These calculated values have been blurred a little, so none is exact

monoclinic HfO2 in P21/c, Sr on Hf's site next to Ta on Hf's site by approximate hybrid DFT (HSE06) (remark: the host may rearrange around Sr_Hf(0)) → binding energy Eb for neutral defects (energy released on pairing) 3.84 eV